tetragonal Cu2HgGeTe4 [I-4] by ML-HSE06 hybrid DFT (remark: without LO-TO splitting) → highest zone-center phonon frequency 220 cm-1
Ba4Cu3O7 [I-43m] by ML-r²SCAN+U → formation energy -2.0 eV/atom
triclinic Ba3Sc2Al2Mo2O15 [P1] by ML-r2SCAN meta-GGA → electronic permittivity by r2SCAN 4.0
hexagonal Ru6HgGe4 [P-6m2] by ML-r2SCAN meta-GGA → formation energy 0.0 eV/atom
Pd [Fm-3m], dilute V solute by ML-r2SCAN meta-GGA → heat of solution from its element -1.5 eV
orthorhombic SrRhAs2Al2 [Pmma] by ML-r2SCAN meta-GGA → formation energy -0.9 eV/atom
monoclinic CuBe6AlSe8 [C2] by ML-r²SCAN+rVV10 → bulk modulus 81 GPa
hexagonal HfZnMn [P63/mmc] by ML-r2SCAN meta-GGA → shear modulus 68 GPa
a-Si0.19Te0.53S0.28 by ML-HSE06 hybrid DFT (remark: a learned potential made the glass) → predicted gap without tail states 1.8 eV
PbFCl-type BaHCl(001)/orthorhombic KCuO2(010) interface by ML-r²SCAN+rVV10 with HSE06 band edges → valence offset (film less substrate) -1.6 eV
Zr6FeAl2 on 3C-SiC(110) by ML-r²SCAN with HSE06 band edges (remark: this method failed a lab check) → electron barrier 0.4 eV
hexagonal SnPtAl(10-13) surface [P63/mmc] by ML-r2SCAN meta-GGA → surface energy 1.0 J/m2
a-Ge0.29As0.25Se0.46 by ML-r2SCAN meta-GGA (remark: a learned potential made the glass) → static dielectric constant 13
trigonal Mg4Ru2O9 [P-3c1], magnesium–ruthenium anti-site defect pair, charge: 0 by ML-r2SCAN meta-GGA → energy to exchange two nearby atoms 1.8 eV
triclinic SiAs3O8(1 1 0) surface [P-1] by ML-r2SCAN meta-GGA → ionization energy 7.2 eV
orthorhombic Ho2TeSe2 [Fddd], point defect Vac_{Ho}⁰, Ho-rich by ML-r²SCAN+rVV10 → formation energy 7.6 eV